Task: estimate the ML-DFT-r2SCAN result for Be7ZnTe2O14 (space group P2_1).
Answer: electron effective mass 0.6 m₀